Task: estimate the ML-r²SCAN+U result for Cs2Co2Te3O12 (space group P212121).
Answer: mh 22.9 mₑ

Task: estimate the ML-r²SCAN+rVV10 with HSE06 band edges result for a N-for-S substitution (N_S) in AuPS4 (space group P-1) (remark: further charges may be stable).
Answer: charge-state transition level (0/1-) referenced to the VBM 1.06 eV

Q: What does ML-r2SCAN meta-GGA give for a neutral vacant Zn site (Va_Zn) in SnNiZnO4 (space group Imma) (Zn-rich conditions)?
A: The formation energy E_f is 5.59 eV.

Task: estimate the ML-r²SCAN+rVV10 with HSE06 band edges result for Rh(001) on top of Sr-terminated SrSnO3(010) (orthorhombic perovskite structure).
Answer: electron injection barrier 0.63 eV

Task: estimate the ML-r2SCAN meta-GGA result for Ni4DyAs2 (space group P42/mnm).
Answer: shear modulus G 69 GPa

Task: estimate the ML-r2SCAN meta-GGA result for Ta9O21(AsO4) (space group I-4).
Answer: electron band mass 1.30 mₑ

Q: What does ML-r²SCAN0 give for Ca2Gd2O5 (space group C2/m)?
A: The ion-clamped dielectric constant is 3.46.

Q: What does ML-r²SCAN+rVV10 give for a film of monoclinic CuAl(11-2) on cubic BaF2(111) (remark: this method failed a lab check)?
A: The work of separation is 0.78 J/m^2.

Q: What does ML-r2SCAN meta-GGA give for the crystalline W3TiN4/amorphous Al2O3 interface, interfacial oxygen 7 nm⁻² (remark: a learned potential made the glass; this method failed a lab check)?
A: The WF_eff is 5.68 eV.

Task: estimate the ML-r²SCAN+rVV10 result for P63/mmc BaAgSb(0001) on P-3m1 Ge2As2Te5(0001) (remark: this method failed a lab check).
Answer: work of separation 0.61 J/m^2

Task: estimate the ML-r2SCAN meta-GGA result for Fe2ScYGe2C (space group Cm).
Answer: predicted energy gap 0.00 eV

Q: What does ML-r2SCAN meta-GGA give for a neutral vacant Mn site (Va_Mn) in WMnLa3O6S3 (space group P63/m) (Mn-rich conditions)?
A: The formation energy E_f is 3.28 eV.

Q: What does ML-r2SCAN meta-GGA give for Ga4Co2Sc5(041) surface (space group Pbam)?
A: The WF is 3.74 eV.

Q: What does ML-r2SCAN meta-GGA give for a-Te20.8In19.2O39.6N20.4 (remark: a learned potential made the glass)?
A: The static dielectric constant is 19.0.

Task: estimate the ML-HSE06 hybrid DFT result for DyNaF4(101) surface (space group Pnma) (from the bulk band edges) (remark: 4f levels left out).
Answer: VBM depth below vacuum 9.96 eV

Task: estimate the ML-r²SCAN+rVV10 with HSE06 band edges result for cubic HfRu(111) on a tetragonal SnO2(100) substrate (remark: this method failed a lab check).
Answer: electron injection barrier -0.62 eV